Estimated by a model fitted to DFT

β-Ga2O3 (C2/m), N on O's site next to Sn on Ga's site by ML-HSE06 -> binding energy at E_F = the host's own trapped hole's level -2.04 eV
ferroelectric orthorhombic HfO2, Lu_Hf-Nb_Hf complex by ML-HSE06 (remark: shallow levels aren't counted) -> -1/-2 level relative to the VBM 4.7 eV
YOF, interstitially diffusing Pt [0], rhombohedral by surrogate r2SCAN -> migration barrier 1.34 eV
monoclinic ZrO2, Cl substituting for O next to Si replacing an O atom by ML-HSE06 -> binding energy at E_F = mid-gap 0.01 eV
alpha-quartz SiO2, complex of Cu at an interstitial site and interstitial Li at nearest-neighbour separation by surrogate HSE06 -> binding energy with pair and constituents neutral 4.14 eV
SnO2, interstitial Sr atoms in the +2 charge state, rutile by ML-estimated r2SCAN -> migration barrier 0.69 eV
zinc-blende BAs, single H interstitial as a nearest neighbour of substitutional La on the B site by ML-estimated HSE06 -> charge-neutral pair binding energy 0.38 eV
SiC (P63mc), interstitial Sn, q = +1, 4H by ML-r2SCAN -> long-range migration barrier 3.02 eV